# Machine-learning estimates for possibly hypothetical materials (not simulated directly)

[ML-hybrid DFT (HSE06)] NbMo2O8F (P21/m): estimated bandgap energy = 3.5 eV